Machine-learning estimates, not calculations

ML-predicted r2SCAN+rVV10 gives the Ga(001)/TmAu(111) interface a work of separation of 2.38 J/m².
ML-predicted r2SCAN+rVV10 predicts that Cmcm NaAlF4(010) on P63/mmc Na3As(10-10) has a work of separation of 0.3 J/m².
ML-predicted r2SCAN+rVV10 predicts that the Ta4AlC3(0001)/TaSi2(0001) interface has a work of separation of 5.01 J/m².
ML-predicted r2SCAN+rVV10 predicts that I4/mcm CuAl2(211) on Pm-3m ThRh3(111) has a work of separation of 3.84 J/m².
ML-predicted r2SCAN+rVV10 gives P6/mmm YB2(11-20) on R-3 CaSnO3(01-12) (remark: this method failed a lab check: work of separation) a work of separation of 2.03 J/m².
ML-predicted r2SCAN+rVV10 gives the Na3As(10-10)/AlN(10-10) interface a work of separation of 1.1 J/m².
ML-predicted r2SCAN+rVV10 gives Fd-3m Si(100) on F-43m GaAs(110) a work of separation of 1.79 J/m².
ML-predicted r2SCAN+rVV10 gives the CuAu(101)/CdTe(110) interface (remark: this method failed a lab check: work of separation) a work of separation of 0.97 J/m².
ML-predicted r2SCAN+rVV10 predicts that Be(0001) on IrO2(101) (rutile structure) (remark: this method has passed no lab check, and failed one on pairs that react) has a work of separation of 4.66 J/m².
ML-predicted r2SCAN+rVV10 predicts that NiAl(110) on La2O3(0001) (A-type sesquioxide structure) (remark: this method failed a lab check: a work of adhesion's change between two substrates) has a work of separation of 1.07 J/m².
ML-predicted r2SCAN+rVV10 predicts that Pbam Ti9Se2(010) on Fd-3m LaNi2(110) has a work of separation of 2.46 J/m².
ML-predicted r2SCAN+rVV10 gives P-3m1 CaMg2Bi2(0001) on Pnma SrSnO3(010) a work of separation of 2.05 J/m².
ML-predicted r2SCAN+rVV10 predicts that P6222 NbGe2(10-11) on P63/mmc LaSeF(0001) (remark: this method failed a lab check: work of separation) has a work of separation of 0.83 J/m².
ML-predicted r2SCAN+rVV10 predicts that P63/mmc Zr2InN(0001) on Fm-3m CoSi2(111) has a work of separation of 4.19 J/m².
ML-predicted r2SCAN+rVV10 gives the LaRh(001)/Mo3B2(100) interface a work of separation of 3.24 J/m².
ML-predicted r2SCAN+rVV10 gives Fm-3m Ni(110) on R-3c IrF3(0001) (remark: this method failed a lab check: work of separation) a work of separation of 2.79 J/m².
ML-predicted r2SCAN+rVV10 predicts that the YPd3(100)/OsP2(101) interface (remark: this method failed a lab check: work of separation) has a work of separation of 3.44 J/m².
ML-predicted r2SCAN+rVV10 gives Rh(111)/InTaO4(010) (remark: this method failed a lab check: a work of adhesion's change between two substrates) a work of separation of 1.54 J/m².
ML-predicted r2SCAN+rVV10 predicts that P3112 V6C5(0001) on Pm-3m TiRu(111) has a work of separation of 5.13 J/m².
ML-predicted r2SCAN+rVV10 predicts that Ir(001)/YPO4(100) (remark: this method failed a lab check: a work of adhesion's change between two substrates) has a work of separation of 0.97 J/m².
ML-predicted r2SCAN+rVV10 predicts that R-3m PtCoO2(11-20) on Fm-3m Pd(100) has a work of separation of 2.58 J/m².
ML-predicted r2SCAN+rVV10 predicts that the FePd(001)/Fe(100) interface has a work of separation of 5.3 J/m².
ML-predicted r2SCAN+rVV10 gives P4/mmm TiAl(110) on P63/mmc Tc(0001) a work of separation of 4.41 J/m².
ML-predicted r2SCAN+rVV10 predicts that the CaCN2(01-12)/rhombohedral LaAlO3(10-11) interface has a work of separation of 0.84 J/m².
ML-predicted r2SCAN+rVV10 predicts that the In(101)/KErTe2(10-11) interface (remark: this method failed a lab check: work of separation) has a work of separation of 0.38 J/m².
ML-predicted r2SCAN+rVV10 gives the rhombohedral GeTe(11-20)/YFeO3(001) interface a work of separation of 0.91 J/m².
ML-predicted r2SCAN+rVV10 predicts that Cmcm Nb2B3(111) on Pnma SrCaSn(001) (remark: this method failed a lab check: work of separation) has a work of separation of 1.78 J/m².
ML-predicted r2SCAN+rVV10 gives the Sn(100)/AlP(110) interface (remark: this method failed a lab check: work of separation) a work of separation of 0.72 J/m².
ML-predicted r2SCAN+rVV10 gives the MnO2(100)/InP(110) interface a work of separation of 1.31 J/m².
ML-predicted r2SCAN+rVV10 gives the VP(10-10)/Ti2C(100) interface a work of separation of 2.63 J/m².
ML-predicted r2SCAN+rVV10 predicts that the SrUO4(01-12)/Bi2O2S(110) interface has a work of separation of 0.54 J/m².
ML-predicted r2SCAN+rVV10 gives I41md NbAs(101) on R-3m Bi(0001) a work of separation of 0.81 J/m².